Machine-learning estimates, not calculations

ML-estimated HSE06 run on zinc-blende CdTe (space group F-43m), vacant cadmium site beside silver on the cadmium site finished: binding energy (positive if they attract) (Ag_Cd(-1) + v_Cd(0) → Ag_Cd–v_Cd(-1)) = 0.22 eV
ML-estimated HSE06 run on wurtzite AlN, nearest-neighbour configuration of Si occupying one N site and the Ti-on-Al substitution finished: binding energy for E_F pinned at the valence band's top = -1.07 eV
ML-HSE06 run on hexagonal La2O3 (space group P-3m1), N_O-F_i complex (remark: shallow levels aren't counted) finished: -1/-2 ionization level above the VBM = 2.52 eV
ML-estimated HSE06 run on α-Al2O3, Lu on Al's site next to Sb on Al's site finished: neutral binding energy = 0.27 eV
ML-predicted HSE06 run on β-Ga2O3, nearest-neighbor pair of a Se atom occupying an O site and a Li_Ga substitution (remark: shallow levels aren't counted) finished: transition level above valence band (+4/+2) = 1.52 eV
estimated HSE06 run on bixbyite Y2O3, Sc substituting for Y beside a Cl_O substitution finished: binding energy of the complex formed via Cl_O(0) + Sc_Y(0) → Cl_O–Sc_Y(0) = 0.66 eV
ML-predicted HSE06 run on monoclinic ZrO2, Cl at an interstitial site with Ni at a site normally held by Zr as its nearest neighbour finished: binding energy (positive if they attract) (between neutral defects) = 2.16 eV
ML-HSE06 run on antiferrodistortive SrTiO3, nearest-neighbor pair of La replacing a Sr atom and substitutional Fe on the Ti sublattice (remark: shallow levels aren't counted) finished: (+3/+2) level measured from the valence band maximum = 0.34 eV
ML-predicted HSE06 run on cubic BAs, nearest-neighbor pair of a vacant As site and Sc at a B site finished: binding energy associated with Sc_B(0) + v_As(0) → Sc_B–v_As(0) = 2 eV
surrogate HSE06 run on monoclinic HfO2, Hf on O's site next to I on O's site finished: Fermi-level-dependent binding energy at the host's own trapped hole's level = -3.15 eV
ML-predicted HSE06 run on Hf0.5Zr0.5O2 in hafnia's polar orthorhombic form, with Hf and Zr in alternate (001) planes, Lu_Zr-W_Hf pair finished: charge-neutral pair binding energy = 3.16 eV
ML-HSE06 run on bixbyite In2O3, Lu on In's site next to interstitial Cl finished: charge-neutral pair binding energy = 0.25 eV
estimated r2SCAN run on InGaZnO4 (space group P2/m), +2 state of diffusing Ca interstitials, ordered crystalline finished: migration barrier = 1.15 eV
ML-estimated HSE06 run on cubic diamond (C), F on C's site next to interstitial Li (remark: shallow levels aren't counted) finished: 0/-1 charge-state transition energy above the VBM = 3.26 eV
ML-estimated HSE06 run on zinc-blende InP, nearest-neighbor pair of a S_P substitution and germanium substituting for indium (remark: shallow levels aren't counted) finished: E(+2/0) − E_VBM = 1.19 eV
ML-predicted HSE06 run on 4H-SiC (space group P63mc), single Pd atom replacing Si paired with the Cr interstitial at nearest-neighbour distance (remark: shallow levels aren't counted) finished: +1/0 charge-state transition energy above the VBM = 0.99 eV